Task: estimate the ML-r²SCAN+U and HSE06 result for Ca2TiTeO6 (space group P21/c).
Answer: optical permittivity ε<sub>opt</sub> 5.16

Task: estimate the ML-r²SCAN+U result for trigonal thallium mercury tungsten oxide TlHgW2O8 (space group P-3m1, #164).
Answer: hole eff. mass 4.7 m_e

Q: What does ML-r²SCAN give for Rb3GdSb2O6 (space group P-3m1)?
A: The ΔE<sub>f</sub> is -2.14 eV per atom.

Q: What does ML-r²SCAN give for Sc<sub>5</sub>CO<sub>5</sub> (space group #12)?
A: The electron-phonon resistivity at 300 K is 22.8 μΩ-cm.

Task: estimate the ML-r²SCAN+rVV10 result for Cs2GaCuSeBr14 (space group Pc).
Answer: electron effective mass 3.6 m_e

Q: What does ML-r²SCAN with hybrid band edges give for the GaN–amorphous Ta<sub>0.9</sub>Nd<sub>0.1</sub>O<sub>2.4</sub> interface (remark: a learned potential made the glass; this method failed a lab check; 4f levels left out)?
A: The conduction band offset (Ta<sub>0.9</sub>Nd<sub>0.1</sub>O<sub>2.4</sub> relative to GaN) is 1.36 eV.

Task: estimate the ML-HSE06+SOC result for In0.25Ga0.75Sb/AlSb on InAs(001) (remark: this method failed a lab check).
Answer: band offset CBM(AlSb) − CBM(In<sub>0.25</sub>Ga<sub>0.75</sub>Sb) 0.49 eV

Q: What does ML-r²SCAN give for amorphous In64Sn23Si8Zr5 oxide (remark: a learned potential made the glass)?
A: The static dielectric constant is 15.3.

Task: estimate the ML-HSE06+SOC result for In0.125Ga0.875As0.25Sb0.75/GaSb on InAs(110) (remark: this method failed a lab check).
Answer: band offset VBM(In<sub>0.125</sub>Ga<sub>0.875</sub>As<sub>0.25</sub>Sb<sub>0.75</sub>) − VBM(GaSb) -0.10 eV

Task: estimate the ML-HSE result for the Ca<sub>2</sub>MgAl<sub>2</sub>As<sub>4</sub> (20-1) surface (space group #12) (from the bulk band edges).
Answer: VBM depth below vacuum 3.81 eV

Task: estimate the ML-r²SCAN result for La2Zn3Al (space group Fmmm).
Answer: bulk modulus 58 GPa

Task: estimate the ML-r²SCAN+rVV10 result for non-crystalline In<sub>0.48</sub>Sn<sub>0.3</sub>Si<sub>0.16</sub>Ga<sub>0.06</sub>O<sub>1.73</sub> (remark: a learned potential made the glass).
Answer: density 6.01 g/cc

Task: estimate the ML-r²SCAN+rVV10 result for orthorhombic Rb4OIBr (space group Cmcm, #63).
Answer: hole eff. mass 1.68 m_e

Task: estimate the ML-r²SCAN+rVV10 with HSE06 band edges result for Ge substituting for As in K<sub>3</sub>BAs<sub>2</sub> (space group #15) (remark: further charges may be stable).
Answer: (0/-) acceptor level above the valence band 1.15 eV

Q: What does ML-HSE give for amorphous Sb74Mg26 oxynitride with 14% N (remark: a learned potential made the glass)?
A: The estimated E<sub>g</sub> (with band tails) is 3.06 eV.

Q: What does ML-HSE give for the C<sub>12</sub>H<sub>13</sub>NO<sub>3</sub>RuSi (02-1) surface (space group #2) (from the bulk band edges)?
A: The VBM depth below vacuum is 5.96 eV.

Task: estimate the ML-r²SCAN+U+rVV10 result for CdSr<sub>2</sub>Cl<sub>6</sub> (space group #162).
Answer: shear modulus G 8.7 GPa

Task: estimate the ML-HSE result for Ca<sub>2</sub>P<sub>6</sub>O<sub>17</sub> (space group #4).
Answer: optical permittivity ε<sub>opt</sub> 2.37

Task: estimate the ML-r²SCAN result for the Li<sub>3</sub>TlIn<sub>2</sub>O<sub>6</sub> (001) surface (space group #12) (from the bulk band edges).
Answer: VBM depth below vacuum 5.26 eV

Task: estimate the ML-r²SCAN+rVV10 result for non-crystalline Ag<sub>0.14</sub>Si<sub>0.59</sub>Se<sub>0.27</sub> (remark: a learned potential made the glass).
Answer: energy of formation 0.03 eV per atom

Task: estimate the ML-r²SCAN result for CdZn26S27 (space group F-43m) (remark: without LO-TO splitting).
Answer: ω<sub>max</sub>(Γ) 343 cm^-1

Task: estimate the ML-r²SCAN result for a neutral vacancy on the O sublattice in Bi<sub>3</sub>RhGe<sub>2</sub>O<sub>11</sub> (space group #16) (oxygen-rich environment).
Answer: defect formation energy 0.89 eV

Q: What does ML-DD-RSH-CAM give for a vacancy on the Ag sublattice in AgZn<sub>2</sub>InS<sub>4</sub> (space group #121) (remark: further charges may be stable)?
A: The (0/-) acceptor level above the valence band is 0.28 eV.

Task: estimate the ML-r²SCAN result for non-crystalline Ta<sub>0.59</sub>Si<sub>0.24</sub>Zr<sub>0.17</sub>O<sub>2.29</sub> (remark: a learned potential made the glass).
Answer: static dielectric constant 13.8

Q: What does ML-r²SCAN+rVV10 give for MoSi-ended A15-type Mo<sub>3</sub>Si(001) with a Ru(0001) overlayer (remark: this method failed a lab check)?
A: The W<sub>sep</sub> is 4.69 J m-2.

Task: estimate the ML-r²SCAN result for the (110) surface of YTiN2 (space group P4/mmm).
Answer: E<sub>surf</sub> 0.96 J m-2

Task: estimate the ML-r²SCAN+rVV10 with HSE06 band edges result for the Pbcn FeAl<sub>3</sub>Si<sub>2</sub>(110)/P4mm BaTiO<sub>3</sub>(100) interface (remark: this method failed a lab check).
Answer: φ<sub>Bn</sub> 0.10 eV

Task: estimate the ML-r²SCAN result for the Sb<sub>3</sub>Pt–amorphous HfO<sub>2</sub> interface, with 2 O/nm² at the interface (remark: a learned potential made the glass; this method failed a lab check).
Answer: effective gate work function φ<sub>m</sub>,eff 5.05 eV

Task: estimate the ML-r²SCAN result for Ba2Sr7Y10Ag3Ru (space group P3m1).
Answer: estimated band gap E<sub>g</sub> 0.00 eV

Task: estimate the ML-r²SCAN result for the a-SiO<sub>2</sub>/a-HfO<sub>2</sub> heterostructure with a ternary oxide interlayer of 75 cation% Zr and 25 cation% Ra (remark: a learned potential made the glass; this method failed a lab check; the HfO2 is largely crystalline).
Answer: ΔV<sub>th</sub> -0.493 V

Task: estimate the ML-r²SCAN+rVV10 result for CsCeAgSe<sub>3</sub> (space group #187).
Answer: ΔE<sub>f</sub> -1.42 eV per atom

Q: What does ML-r²SCAN give for the Al<sub>4</sub>AsS<sub>3</sub> (100) surface (space group #221)?
A: The E<sub>surf</sub> is 0.27 J m-2.